Surrogate-model predictions

Calculations on the La-on-Hf substitution with a single B atom replacing Hf as its nearest neighbour in monoclinic HfO2 in P21/c with ML-HSE06 yield a binding energy in the neutral charge state of 1.98 eV.